Machine-learning estimates, not calculations

Compound & Space group & Case & Theory & Remark & Result \\
\hline
C & Fd-3m, No. 227 & complex formed by substitutional Mg and the N interstitial ($\mathrm{Mg_{C}}$–$\mathrm{N_{i}}$) & ML-HSE06 & shallow levels aren't counted & (−/2−) double acceptor level below the conduction band 0.23 eV \\
beta-Ga$_2$O$_3$ & - & complex formed by the O vacancy and the Mn interstitial ($\mathrm{V_{O}}$–$\mathrm{Mn_{i}}$) & ML-HSE06 & - & binding energy E$_b$ ($\mathrm{V_{O}}$ (q = 0) + $\mathrm{Mn_{i}}$ (q = +1) -> ($\mathrm{V_{O}}$-$\mathrm{Mn_{i}}$) (q = +1), positive means attraction) 0.64 eV \\
Si & - & vacancy-assisted diffusion of substitutional Br on Si sites, q=+2 & surrogate r2SCAN & - & migration barrier 2.07 eV \\
Y3Al5O12 & Ia-3d & Sb migration by the interstitial mechanism, garnet, charge +3 & estimated r2SCAN & - & migration barrier 1.35 eV \\
monoclinic HfO$_2$ & - & complex formed by P substituting for O and Sr substituting for Hf (PO–SrHf) & ML-HSE06 & shallow levels aren't counted & (3+/+) transition level below the conduction band 3.2 eV \\
CuAu-I ordered InGaAs$_2$ & P-4m2, No. 115 & complex formed by the Cu interstitial and the Ni interstitial ($\mathrm{Cu_{i}}$–$\mathrm{Ni_{i}}$), compositionally ordered alloy & estimated HSE06 & - & binding energy E$_b$ (E$_F$ at midgap, positive means attraction) 0.18 eV \\
tetragonal ZrO$_2$ & - & Ta hopping between interstitial positions, q=+5 & ML-predicted r2SCAN & - & migration barrier 2.68 eV \\
InGaZnO$_4$ & P2/m, No. 10 & complex formed by Mg substituting for Ga and Sc substituting for Ga (MgGa–ScGa), compositionally ordered alloy & ML-predicted HSE06 & - & binding energy E$_b$ (E$_F$ at the CBM, positive means attraction) 0.04 eV \\
bixbyite In2O3 & Ia-3 & Hf on In's site next to Nb on In's site & ML-estimated HSE06 & - & binding energy E$_b$ ($\mathrm{Hf_{In}}$ (q = +1) + $\mathrm{Nb_{In}}$ (q = +2) -> ($\mathrm{Hf_{In}}$-$\mathrm{Nb_{In}}$) (q = +3), positive means attraction) -0.57 eV \\
2H-WSe$_2$ & - & complex formed by Be substituting for W and the vanadium interstitial & surrogate HSE06 & shallow levels aren't counted & (0/−) acceptor level above the valence band 0.53 eV \\
AlAs & - & complex formed by Ag substituting for Al and Se substituting for As (AgAl–SeAs) & surrogate HSE06 & - & binding energy E$_b$ ($\mathrm{Ag_{Al}}$ (q = -1) + $\mathrm{Se_{As}}$ (q = +1) -> ($\mathrm{Ag_{Al}}$-$\mathrm{Se_{As}}$) (q = 0), positive means attraction) 0.78 eV \\
alpha-quartz SiO2 & P3221 & B on Si's site next to Ba on Si's site & ML-HSE06 & shallow levels aren't counted & (0/−) acceptor level above the valence band 2.44 eV \\
fluorite-type NiSi$_2$ & - & vacancy-assisted diffusion of substitutional Lu on Ni sites & ML-estimated r2SCAN & - & migration barrier 3.21 eV \\
ZnO & - & complex formed by F substituting for O and N substituting for O (FO–NO) & surrogate HSE06 & shallow levels aren't counted & (+/0) donor level above the valence band 0.9 eV \\
zinc-blende SiGe & F-43m & vacancy of Ge next to interstitial Si, an ordered alloy & ML-estimated HSE06 & shallow levels aren't counted & (+/0) donor level above the valence band 0.31 eV \\
2H-MoS2 & P63/mmc & As on S's site next to interstitial Ni & surrogate HSE06 & - & binding energy E$_b$ ($\mathrm{As_{S}}$ (q = -1) + $\mathrm{Ni_{i}}$ (q = 0) -> ($\mathrm{As_{S}}$-$\mathrm{Ni_{i}}$) (q = -1), positive means attraction) 0.21 eV \\